Formula	Space group	Method	h⁺ polaron binding energy [meV]
monoclinic BSbSe4Sn	P21	ML-r2SCAN+rVV10 and r2SCAN	31
tetragonal GeP4SnZn2	I-4	ML-r2SCAN meta-GGA	7.2